Machine-learning estimates, not calculations

When Pnma CoB(001) on Fm-3m ScS(100) is calculated with ML-predicted r2SCAN+rVV10, the work of separation is 2.3 J/m².